Approximate values: calculated results with some random noise added.

Turning to Ga replacing Ge or Si at the interface between Si0.75Ge0.25 and the Si(110) substrate (2D concentration of 1.19×10¹⁴ atoms per cm²) (remark: the alloy is an ordered stand-in), the approximate DFT-HSE06 partitioning energy (bulk Si0.75Ge0.25 minus bulk Si) amounts to about -0.1 eV.
For substitutional Al on Ge or Si sites at the Ge/Si(110) interface (2D concentration of 1.59×10¹⁴ atoms per cm²), we find the approximate DFT-r2SCAN partitioning energy (bulk Ge minus bulk Si) to be -0.7 eV.
For Sn_Ga or Sn_In at the In0.5Ga0.5P/GaAs(001) interface (2D concentration of 1.56×10¹⁴ atoms per cm²), the approximate DFT-HSE06 dopant energy in bulk In0.5Ga0.5P relative to bulk GaAs is about 0.10 eV.
The entry for substitutional S on Ge or Si sites at the Ge/Si(001) interface (2D concentration of 1.69×10¹⁴ atoms per cm²) records the approximate DFT-HSE06 partitioning energy (bulk Ge minus bulk Si) as about -0.05 eV.
Next is substitutional Al on Ge or Si sites at the Ge/Si(110) interface (2D concentration of 1.59×10¹⁴ atoms per cm²), where approximate DFT-HSE06 puts the partitioning energy (bulk Ge minus bulk Si) at about -0.5 eV.
If approximate DFT-r2SCAN is used for As replacing Ge or Si at the interface between Si0.75Ge0.25 and the Si(001) substrate (2D concentration of 1.69×10¹⁴ atoms per cm²) (remark: the alloy is an ordered stand-in), the resulting partitioning energy (bulk Si0.75Ge0.25 minus bulk Si) is -0.10 eV.
At the approximate DFT-HSE06 level, the dopant energy in bulk Ge relative to bulk Si0.25Ge0.75 for the Na interstitial at the interface between the Ge layer and the underlying Si0.25Ge0.75(001) (2D concentration of 1.59×10¹⁴ atoms per cm²) (remark: the alloy is an ordered stand-in) is 0.0 eV.
